Rough figures, taken from calculations and perturbed at random.

The approximate DFT-r2SCAN prediction for the 2D migration barrier in the (0 0 1) plane of Ru diffusing interstitially in ordered zincblende In₀.₅Ga₀.₅As (P4̄m2, 1+ charge state, unpaired electrons: 1) (remark: The search reached its limit of time before it had tried every likely hop, so a lower path is likelier than usual) is about 0.93 eV.
System: Si₀.₅Ge₀.₅ contacted by amorphous Ti₀.₅₀(Si,Ge)0.50 (wide sample 10) with the Si atom at site 1 of plane 3 (first neighbours: 1 Ge, 3 Si) replaced by P; functional: approximate HSE06 (Ansatz, unrelaxed); segregation energy ΔE_seg vs. bulk: -0.7 eV.
Within approximate r2SCAN+rVV10 with HSE06 band edges, the E_c(top layer) - E_c(bottom layer) for a HfNI/SnS heterobilayer comes to about -0.7 eV.
The approximate r2SCAN+rVV10 with HSE06 band edges number for the E_c(film) - E_c(substrate) of the cubic NaI (100)/triclinic Ca₂V₂O₇ (101) interface is about 1.5 eV.
Density functional theory with approximate DFT-HSE06 puts the binding energy of the complex (positive means attraction) for neutral defects for a vacancy of La next to a vacancy of O in rhombohedral LaAlO3 (R-3c) at 7.6 eV.
Next is a F-for-O substitution adjacent to a Mg-for-Ti substitution in tetragonal strontium titanium trioxide (remark: sensitive to the host's soft mode; the perfect host can distort, which the reference lacks; the host may rearrange around F_O–Mg_Ti(+1)), where approximate DFT-HSE06 puts the metastable (+/0) thermodynamic transition level above the valence band edge at 0.81 eV.
